These calculated values have been blurred a little, so none is exact

{"compound": "3C-silicon carbide", "space_group": "F-43m, No. 216", "system": "boron hopping between interstitial positions, +3 charge state", "method": "approximate DFT (r2SCAN)", "migration barrier (in all three dimensions) [eV]": 2.77}
{"compound": "bixbyite indium(III) oxide", "space_group": "Ia-3, No. 206", "system": "aluminum at the indium position paired with carbon at the oxygen position", "method": "approximate hybrid DFT (HSE06)", "binding energy (positive if they attract) (between neutral defects) [eV]": 1.32}
{"compound": "BAs", "space_group": "F-43m", "system": "Hf migration by the interstitial mechanism, zinc-blende, charge +2", "method": "approximate DFT (r2SCAN)", "migration barrier (in all three dimensions) [eV]": 2.19}
{"compound": "gallium nitride", "system": "lithium at the gallium position paired with phosphorus at the nitrogen position", "method": "approximate hybrid DFT (HSE06)", "remark": "Li_Ga–P_N can rearrange into a lower defect", "binding energy (positive if they attract) (between neutral defects) [eV]": 2.01}
{"compound": "HfO2", "space_group": "Pca21", "system": "interstitial O next to interstitial O", "method": "approximate hybrid DFT (HSE06)", "remark": "the host may rearrange around O_i(+2)", "binding energy (positive if they attract) (O_i(0) + O_i(+2) → O_i–O_i(+2)) [eV]": 0.03}
{"compound": "aluminum nitride", "system": "lithium at the aluminum position paired with titanium at the aluminum position", "method": "approximate hybrid DFT (HSE06)", "binding energy (positive if they attract) (Li_Al(-2) + Ti_Al(+1) → Li_Al–Ti_Al(-1)) [eV]": 0.93}
{"compound": "beta-Ga2O3", "space_group": "C2/m", "system": "C on O's site next to In on Ga's site", "method": "approximate hybrid DFT (HSE06)", "transition level above valence band (-1/-2) [eV]": 4.07}
{"compound": "tetragonal STO", "space_group": "I4/mcm, No. 140", "system": "calcium hopping between interstitial positions, +2 charge state", "method": "approximate DFT (r2SCAN)", "migration barrier (in all three dimensions) [eV]": 0.85}
{"compound": "aluminum arsenide", "system": "magnesium hopping between interstitial positions, +2 charge state", "method": "approximate DFT (r2SCAN)", "migration barrier (in all three dimensions) [eV]": 1.39}
{"compound": "silicon", "system": "substitutional selenium atom paired with a chlorine interstitial", "method": "approximate hybrid DFT (HSE06)", "binding energy (positive if they attract) (Se_Si(0) + Cl_i(+1) → Se_Si–Cl_i(+1)) [eV]": 1.3}
{"compound": "α-quartz germania", "system": "silicon at the germanium position paired with the germanium vacancy", "method": "approximate hybrid DFT (HSE06)", "remark": "Si_Ge–v_Ge(0) has rearranged away from the named sites; the host may rearrange around Si_Ge–v_Ge(0); the host may rearrange around Si_Ge–v_Ge(-2); Si_Ge–v_Ge can rearrange into a lower defect", "transition level above valence band (0/-2) [eV]": 3.95}
{"compound": "rhombohedral LAO", "space_group": "R-3c, No. 167", "system": "calcium at the lanthanum position paired with a hydrogen interstitial", "method": "approximate hybrid DFT (HSE06)", "transition level above valence band (0/-2) [eV]": 4.72}
{"compound": "monoclinic zirconium dioxide", "system": "germanium at the zirconium position paired with the zirconium vacancy", "method": "approximate hybrid DFT (HSE06)", "remark": "Ge_Zr–v_Zr(-4) may not be converged; v_Zr can rearrange into a lower defect", "binding energy (positive if they attract) (Ge_Zr(0) + v_Zr(-4) → Ge_Zr–v_Zr(-4)) [eV]": 0.63}
{"compound": "2H-tungsten diselenide", "system": "phosphorus at the selenium position paired with tantalum at the tungsten position", "method": "approximate hybrid DFT (HSE06)", "transition level above valence band (0/-1) [eV]": -0.22}
{"compound": "fluorite calcium fluoride", "system": "oxygen at the fluorine position paired with the calcium vacancy", "method": "approximate hybrid DFT (HSE06)", "remark": "the host may rearrange around O_F–v_Ca(-1); O_F–v_Ca can rearrange into a lower defect", "transition level below conduction band (-1/-2) [eV]": 5.91}
{"compound": "corundum (aluminum oxide)", "system": "titanium at the aluminum position paired with zirconium at the aluminum position", "method": "approximate hybrid DFT (HSE06)", "transition level above valence band (0/-1) [eV]": 5.69}
{"compound": "C", "space_group": "Fd-3m", "system": "Be on C's site next to O on C's site", "method": "approximate hybrid DFT (HSE06)", "binding energy (positive if they attract) (between neutral defects) [eV]": 6.31}
{"compound": "magnesium oxide", "system": "fluorine at the oxygen position paired with nitrogen at the oxygen position", "method": "approximate hybrid DFT (HSE06)", "remark": "F_O–N_O(+4) may not be converged", "binding energy (positive if they attract) (F_O(+1) + N_O(+3) → F_O–N_O(+4)) [eV]": -1.14}
{"compound": "monoclinic HZO", "space_group": "Pc, No. 7", "system": "strontium at the hafnium position paired with tungsten at the hafnium position, an ordered alloy", "method": "approximate hybrid DFT (HSE06)", "remark": "some electrons of Sr_Hf–W_Hf(-6) may be the host's own; Sr_Hf–W_Hf(-6) may not be converged; some electrons of W_Hf(-4) may be the host's own", "binding energy (positive if they attract) (Sr_Hf(-2) + W_Hf(-4) → Sr_Hf–W_Hf(-6)) [eV]": -0.58}
{"compound": "alpha-quartz SiO2", "space_group": "P3221", "system": "C on O's site next to P on Si's site", "method": "approximate hybrid DFT (HSE06)", "binding energy (positive if they attract) (C_O(-1) + P_Si(+1) → C_O–P_Si(0)) [eV]": 2.77}
{"compound": "beta-silicon nitride", "system": "aluminum at the silicon position paired with hafnium at the silicon position", "method": "approximate hybrid DFT (HSE06)", "binding energy (positive if they attract) (Al_Si(0) + Hf_Si(0) → Al_Si–Hf_Si(0)) [eV]": 0.07}
{"compound": "hexagonal lanthana", "system": "native oxygen interstitial", "method": "approximate hybrid DFT (HSE06)", "remark": "the host may rearrange around O_i(+2)", "transition level above valence band (+2/0) [eV]": 0.88}
{"compound": "indium phosphide", "system": "oxygen at the phosphorus position paired with tin at the indium position", "method": "approximate hybrid DFT (HSE06)", "binding energy (positive if they attract) (Fermi level at mid-gap) [eV]": -0.43}
{"compound": "zinc-blende CdTe", "space_group": "F-43m", "system": "Ag on Cd's site next to P on Te's site", "method": "approximate hybrid DFT (HSE06)", "remark": "the host may rearrange around Ag_Cd–P_Te(0)", "transition level above valence band (0/-1) [eV]": 0.45}